A fitted model's guesses for known or invented materials.

Calculations on Y₃ZrPbWO₁₁ [C2/m] (temperature: 300 K) with ML-r2SCAN yield a lattice thermal conductivity along the c axis of 2.68 W/mK.
Calculations on La3V3Te2O14 [P1] with ML-r2SCAN yield a maximum atomic magnetic moment μ_max of 0.92 μ_B.